# Output of a DFT surrogate for possibly hypothetical materials

With ML-r²SCAN, we obtain for Y2Lu2Ge2Sb [I4/mmm] a universal anisotropy index of 0.8. With ML-r²SCAN, we obtain for Ti₁₅MnGe₁₆ [Cm] a size of the spin polarisation at Fermi level of 2 %. Calculations on Hf₇AlZn₈Pt₆O₄ [Immm] with ML-r²SCAN yield a rms Fermi velocity of 4.3 ×10⁵ m/s. With ML-r²SCAN, we obtain for LiZn(CO₃)(OH) [Pmn2₁] a largest shear thickness coupling k2 of 7 %. Calculations on Sn₂TeO [P2₁/c] with ML-r2SCAN+rVV10 yield a net moment of 0.00 μB/atom. With ML-r²SCAN, we obtain for K₂Ni₂Zn [Cmmm] a daylight through a 10 nm film of 39 %. With ML-r²SCAN, we obtain for Ag23CuS8Br8 [Cm] a predicted least direct gap of 0.8 eV. With ML-r²SCAN, we obtain for Y₃Ir₅ [P4/mmm] a universal anisotropy index of 0.5.